Machine-learning estimates, not calculations

P63/mmc Cd(0001) on I41/amd ScPO4(100)
functional: surrogate r²SCAN+rVV10
remark: this method failed a lab check: work of separation
work of separation: 0.5 J/m²

NbP(103) on top of Mo(100)
functional: surrogate r²SCAN+rVV10
work of separation: 4.3 J/m²

Fd-3m MgAl2O4(110) on Fm-3m ThO2(110)
functional: surrogate r²SCAN+rVV10
work of separation: 1.5 J/m²